Zr9Mn9Cu2Au16 (space group R-3m) by ML-DFT-r2SCAN => unscreened plasma frequency 2.67 eV
IrRhPd (space group Pmmn) by ML-DFT-r2SCAN => unscreened plasma frequency 6.50 eV
SrPt (space group Pnma) by ML-DFT-r2SCAN => unscreened plasma frequency 1.21 eV
Al3Zn3Ga8SnAu (space group P4/mmm) by ML-DFT-r2SCAN => unscreened plasma frequency 8.11 eV
La16YV4In3Te4 (space group Cmcm) by ML-DFT-r2SCAN => unscreened plasma frequency 1.33 eV
LaSr5Zn6 (space group Cmmm) by ML-DFT-r2SCAN => unscreened plasma frequency 3.69 eV
Sr2Pt4Ga3Ge (space group P-4m2) by ML-DFT-r2SCAN => unscreened plasma frequency 4.39 eV
Sr3Pt4Cd7 (space group P21/c) by ML-DFT-r2SCAN => unscreened plasma frequency 3.40 eV
Sm4Au3Sn (space group Pmm2) by ML-DFT-r2SCAN => unscreened plasma frequency 2.99 eV
Ta5IrGa2 (space group I4/mcm) by ML-DFT-r2SCAN => unscreened plasma frequency 2.80 eV
Ta2CuZn (space group P4mm) by ML-DFT-r2SCAN => unscreened plasma frequency 5.45 eV
Ca22Ag3Bi8S3N (space group Fm-3m) by ML-r2SCAN+rVV10 => unscreened plasma frequency 1.37 eV
Hf2Mg3Zn2Pd14 (space group I-4c2) by ML-DFT-r2SCAN => unscreened plasma frequency 3.62 eV
Ba2Sr3Ag5Sb (space group P-62m) by ML-DFT-r2SCAN => unscreened plasma frequency 2.04 eV
Sc3Nb8Zn15Au5 (space group P2/m) by ML-DFT-r2SCAN => unscreened plasma frequency 2.52 eV
Ba2SrTaO6 (space group P21/c) by ML-DFT-r2SCAN => unscreened plasma frequency 0.70 eV
Y3AuIr2ZnIn2 (space group Amm2) by ML-DFT-r2SCAN => unscreened plasma frequency 3.54 eV
Y2SrCu3 (space group Fmmm) by ML-DFT-r2SCAN => unscreened plasma frequency 3.51 eV
Ba3IrO7 (space group P4/mbm) by ML-DFT-r2SCAN => unscreened plasma frequency 0.75 eV
MgIn2 (space group C2/m) by ML-DFT-r2SCAN => unscreened plasma frequency 8.29 eV
Ca3Sc2IrTe6 (space group C2/m) by ML-r2SCAN+rVV10 => unscreened plasma frequency 1.71 eV
SrAsSb2 (space group Pnma) by ML-r2SCAN+rVV10 => unscreened plasma frequency 2.26 eV
YIrCuSi2 (space group I-4m2) by ML-DFT-r2SCAN => unscreened plasma frequency 4.61 eV
Fe2CoSi3Bi3Pd9 (space group R3m) by ML-DFT-r2SCAN => unscreened plasma frequency 3.56 eV